| crystal | symmetry | method | static dielectric constant κ |
|---|---|---|---|
| NbSCl3 | P2/c | ML-r²SCAN and r²SCAN+rVV10 | 5.97 |